Machine-learning estimates.

- HfBa6S2O12 (Fm-3m), Hf–Ba antisite pair, charge: 0: ML-r2SCAN E_f (close antisite pair) 4.1 eV
- VB8As3O16 (C2/c), V and B on each other's sites, charge: 0: ML-r2SCAN E_f (close antisite pair) 2.7 eV
- MnPd4Pt (Cmmm), Pd and Pt on each other's sites, charge: 0: ML-r2SCAN E_f (close antisite pair) 0.1 eV
- GaMgY (P-62m), Ga–Mg antisite pair, charge: 0: ML-r2SCAN E_f (close antisite pair) 1.2 eV
- Al2Fe3Ge3 (P-1), Al–Ge antisite pair, charge: 0: ML-r2SCAN E_f (close antisite pair) 0.1 eV
- Nb2Sb (P4_2/mnm), Sb–Nb antisite pair, charge: 0: ML-r2SCAN E_f (close antisite pair) 3.0 eV
- Rh4MgCoS8 (F-43m), Co–Mg antisite pair, charge: 0: ML-r2SCAN E_f (close antisite pair) 0.2 eV
- Zn2Rh7La3 (R-3m), Rh–Zn antisite pair, charge: 0: ML-r2SCAN E_f (close antisite pair) 0.7 eV
- Ca3GeO (Imma), Ca–Ge antisite pair, charge: 0: ML-r2SCAN E_f (close antisite pair) 8.3 eV
- SnNaS2 (Fd-3m), Sn–Na antisite pair, charge: 0: ML-r2SCAN E_f (close antisite pair) 0.5 eV
- ThAgIn (P63/mmc), Ag and In on each other's sites, charge: 0: ML-r2SCAN E_f (close antisite pair) 0.2 eV
- Th3Pr2 (R-3m), Th–Pr antisite pair, charge: 0: ML-r²SCAN+rVV10 E_f (close antisite pair) 0.0 eV
- Zr2GeSi3 (Pmmn), Zr–Si antisite pair, charge: 0: ML-r2SCAN E_f (close antisite pair) 3.3 eV
- Ru2Sr3Ge2 (Cmmm), Ru–Ge antisite pair, charge: 0: ML-r2SCAN E_f (close antisite pair) 1.6 eV
- Al8Mg4U (I4/mmm), Al–Mg antisite pair, charge: 0: ML-r2SCAN E_f (close antisite pair) 0.3 eV
- MgNaKGeSe4 (P1), Mg–Na antisite pair, charge: 0: ML-r²SCAN+rVV10 E_f (close antisite pair) 0.7 eV
- ScZr2Ru4Ga (R-3m), Ga and Sc on each other's sites, charge: 0: ML-r2SCAN E_f (close antisite pair) 0.7 eV
- Ru12Sc2Si7 (P-6), Ru–Si antisite pair, charge: 0: ML-r2SCAN E_f (close antisite pair) 1.3 eV
- RuCr3Sr8O16 (I422), Sr–Cr antisite pair, charge: 0: ML-r²SCAN+U E_f (close antisite pair) 4.1 eV
- CaSi2O4 (Pnma), Si–Ca antisite pair, charge: 0: ML-r2SCAN E_f (close antisite pair) 4.9 eV
- Ti2Zn3N5 (Cmc2_1), Zn–Ti antisite pair, charge: 0: ML-r2SCAN E_f (close antisite pair) 0.5 eV
- Rh4Zn3Ge4 (Immm), Ge–Rh antisite pair, charge: 0: ML-r2SCAN E_f (close antisite pair) 1.5 eV
- Al9Rh3Si (P6_3/mmc), Al–Si antisite pair, charge: 0: ML-r2SCAN E_f (close antisite pair) 0.6 eV
- RbLaSnS4 (Pnma), La and Rb on each other's sites, charge: 0: ML-r²SCAN+rVV10 E_f (close antisite pair) 1.7 eV
- In3Hf2 (P4/m), In–Hf antisite pair, charge: 0: ML-r2SCAN E_f (close antisite pair) 1.8 eV
- Al3InN4 (P-43m), Al–In antisite pair, charge: 0: ML-r2SCAN E_f (close antisite pair) -0.4 eV
- SnFe3InGe2P2O16 (P2_1/c), Fe–Ge antisite pair, charge: 0: ML-r²SCAN+U E_f (close antisite pair) 0.8 eV
- Mg2Rh3Te (P-3m1), Rh and Mg on each other's sites, charge: 0: ML-r2SCAN E_f (close antisite pair) 1.5 eV
- AlLaO3 (Pnma), Al–La antisite pair, charge: 0: ML-r2SCAN E_f (close antisite pair) 7.7 eV
- BiTaO4 (Pnna), Bi and Ta on each other's sites, charge: 0: ML-r2SCAN E_f (close antisite pair) 2.6 eV
- Y2O5C (Ama2), Y–C antisite pair, charge: 0: ML-r2SCAN E_f (close antisite pair) 5.3 eV
- Na2PbS2 (P-3m1), Pb and Na on each other's sites, charge: 0: ML-r²SCAN+rVV10 E_f (close antisite pair) 1.0 eV